Machine-learning estimates, not calculations

Task: estimate the ML-predicted HSE06 result for Ti substituting for Hf paired with a Na atom at an interstitial site in Hf0.5Zr0.5O2 in hafnia's polar orthorhombic form, with Hf and Zr in alternate (001) planes.
Answer: binding energy (positive if they attract) (Ti_Hf(0) + Na_i(+1) → Ti_Hf–Na_i(+1)) 0.35 eV

Q: What does ML-estimated HSE06 give for the first-neighbour pair formed by the Te-on-O substitution and Fe on the Si sublattice in alpha-quartz SiO2 [P3221]?
A: The binding energy of the pair in charge state +2 is 2.97 eV.

Q: What does ML-predicted HSE06 give for substitutional Hf on the Zr sublattice beside a Fe atom occupying a Zr site in monoclinic ZrO2 [P21/c]?
A: The binding energy at E_F = the host's own trapped hole's level is 0.01 eV.

Q: What does estimated HSE06 give for Ni at an interstitial site and an interstitial Co atom side by side in germanium?
A: The complex binding energy for total charge +1 is 0.11 eV.

Task: estimate the ML-HSE06 result for a B_Hf substitution next to a N_i interstitial in monoclinic HfO2.
Answer: binding energy (Fermi level at the conduction band's bottom) -0.03 eV

Task: estimate the ML-estimated HSE06 result for rhenium in place of one silicon atom beside a lanthanum atom occupying a silicon site in zircon-type HfSiO4.
Answer: binding energy of the pair in charge state 0 0.51 eV

Q: What does ML-predicted HSE06 give for one Ni atom in an interstitial position and interstitial H side by side in c-Si?
A: The neutral complex dissociation energy is 0.45 eV.

Q: What does ML-predicted HSE06 give for a complex of the Mg-on-Cu substitution and an interstitial Mn atom at nearest-neighbour separation in Cu2O [Pn-3m]?
A: The binding energy evaluated at the conduction band's bottom is 0.76 eV.